# Properties predicted by machine learning for known or invented materials (not simulated directly)

Crystal, Symmetry, Method, Result
Sr3Ti2VN6, P4/nmm, ML-r²SCAN, C66 100.7 GPa
P63mc GaN(11-20) on F-43m ZnS(110), -, ML-r2SCAN+rVV10, closest atomic contact across the interface 1.96 Å